| compound | symmetry | theory | result |
|---|---|---|---|
| CsKPdC2 | P41212 | ML-r2SCAN | high-frequency dielectric constant 4.92 |
| Sr3MoO6 | Cmc21 | ML-r2SCAN | electronic part of the relative permittivity at the r²SCAN level 3.45 |